{"formula": "R-3m Ca2PI(0001) on P63/mmc Zr(0001)", "xc": "ML-r2SCAN+rVV10", "remark": "this method failed a lab check", "separation work [J/m^2]": 1.1}
{"formula": "TaIr3(110)/BaMg2P2(0001) interface", "xc": "ML-r2SCAN+rVV10", "remark": "this method failed a lab check", "separation work [J/m^2]": 3.0}
{"formula": "P63mc ZnO(10-10) on I4/m Ti5Te4(100), fit 3", "xc": "ML-r2SCAN+rVV10", "remark": "this method failed a lab check", "separation work [J/m^2]": 0.9}
{"formula": "Pm-3m MgPd(110) on F-43m GaP(110)", "xc": "ML-r2SCAN+rVV10", "remark": "this method failed a lab check", "separation work [J/m^2]": 1.6}
{"formula": "OsP2(101)/ZnSe(110) interface", "xc": "ML-r2SCAN+rVV10", "remark": "this method failed a lab check", "separation work [J/m^2]": 1.0}
{"formula": "SrSe(100)/MgSe(100) interface, coincidence cell 2", "xc": "ML-r2SCAN+rVV10", "remark": "this method failed a lab check", "separation work [J/m^2]": 0.5}
{"formula": "Im-3m Na(110) on I-42m Cu2CdSnS4(001)", "xc": "ML-r2SCAN+rVV10", "remark": "this method failed a lab check", "separation work [J/m^2]": 1.3}
{"formula": "AlN(10-10)/Mg3Sb2(0001) interface, coincidence cell 2", "xc": "ML-r2SCAN+rVV10", "remark": "this method failed a lab check", "separation work [J/m^2]": 1.5}
{"formula": "NaF(100)/Pt3Si(11-1) interface", "xc": "ML-r2SCAN+rVV10", "remark": "this method failed a lab check", "separation work [J/m^2]": 0.6}
{"formula": "Bi2OS2(001)/NaInSe2(10-14) interface, coincidence cell 2", "xc": "ML-r2SCAN+rVV10", "remark": "this method failed a lab check", "separation work [J/m^2]": 0.5}
{"formula": "Mo3Ga(100)/Y4C5(110) interface", "xc": "ML-r2SCAN+rVV10", "remark": "this method failed a lab check", "separation work [J/m^2]": 2.7}
{"formula": "hexagonal C(0001)/GaPO4(0001) interface", "xc": "ML-r2SCAN+rVV10", "remark": "this method failed a lab check", "separation work [J/m^2]": 0.3}
{"formula": "Pm-3m LaB6(111) on Fd-3m Si(100), fit 2", "xc": "ML-r2SCAN+rVV10", "remark": "this method failed a lab check", "separation work [J/m^2]": 1.6}
{"formula": "MgSe(100)/SbI3(10-11) interface", "xc": "ML-r2SCAN+rVV10", "remark": "this method failed a lab check", "separation work [J/m^2]": 0.3}
{"formula": "BaAg5(0001)/B6P(10-11) interface", "xc": "ML-r2SCAN+rVV10", "remark": "this method failed a lab check", "separation work [J/m^2]": 2.2}
{"formula": "Pt(100)/MgTe2(100) interface", "xc": "ML-r2SCAN+rVV10", "remark": "this method failed a lab check", "separation work [J/m^2]": 2.3}
{"formula": "RuTe2(110)/Nb3Pt(110) interface", "xc": "ML-r2SCAN+rVV10", "remark": "this method failed a lab check", "separation work [J/m^2]": 3.6}
{"formula": "Sb2S3(100)/CoSi2(111) interface", "xc": "ML-r2SCAN+rVV10", "remark": "this method failed a lab check", "separation work [J/m^2]": 0.8}
{"formula": "MgBr2(0001)/La2Si2O7(001) interface, coincidence cell 2", "xc": "ML-r2SCAN+rVV10", "remark": "this method failed a lab check", "separation work [J/m^2]": 0.2}
{"formula": "CdCN2(01-12)/YPtSb(110) interface", "xc": "ML-r2SCAN+rVV10", "remark": "this method failed a lab check", "separation work [J/m^2]": 1.1}
{"formula": "P-3m1 Ag2BaS2(0001) on R-3m Bi2Se3(0001)", "xc": "ML-r2SCAN+rVV10", "remark": "this method failed a lab check", "separation work [J/m^2]": 0.5}
{"formula": "Cu3Sn(001)/GdTaO4(001) interface, coincidence cell 2", "xc": "ML-r2SCAN+rVV10", "remark": "this method failed a lab check", "separation work [J/m^2]": 0.6}
{"formula": "Al(100)/K3Sb(10-10) interface, coincidence cell 2", "xc": "ML-r2SCAN+rVV10", "remark": "this method failed a lab check", "separation work [J/m^2]": 0.5}
{"formula": "Al(100)/Pd3Se2(110) [Cmcm] interface", "xc": "ML-r2SCAN+rVV10", "remark": "this method failed a lab check", "separation work [J/m^2]": 3.0}
{"formula": "SiO2(101) [I-42d]/trigonal SiO2(10-10) interface", "xc": "ML-r2SCAN+rVV10", "remark": "this method failed a lab check", "separation work [J/m^2]": 3.9}
{"formula": "monoclinic BiVO4(010)/Mg2Si(111) interface", "xc": "ML-r2SCAN+rVV10", "remark": "this method failed a lab check", "separation work [J/m^2]": 1.1}
{"formula": "MgPd(111)/SnO2(101) interface", "xc": "ML-r2SCAN+rVV10", "remark": "this method failed a lab check", "separation work [J/m^2]": 2.3}
{"formula": "Pt(100)/hexagonal Co(10-10) interface", "xc": "ML-r2SCAN+rVV10", "remark": "this method failed a lab check", "separation work [J/m^2]": 4.8}
{"formula": "P4/mbm Nb3B2(100) on Fm-3m CdO(100), fit 2", "xc": "ML-r2SCAN+rVV10", "remark": "this method failed a lab check", "separation work [J/m^2]": 2.9}
{"formula": "Ti9Se2(010)/MgBr2(0001) interface", "xc": "ML-r2SCAN+rVV10", "remark": "this method failed a lab check", "separation work [J/m^2]": 0.2}
{"formula": "R-3m PdCoO2(01-12) on Fm-3m TiC(100)", "xc": "ML-r2SCAN+rVV10", "remark": "this method failed a lab check", "separation work [J/m^2]": 2.1}
{"formula": "V3B4(112)/TiO2(100) [P4_2/mnm] interface", "xc": "ML-r2SCAN+rVV10", "remark": "this method failed a lab check", "separation work [J/m^2]": 1.6}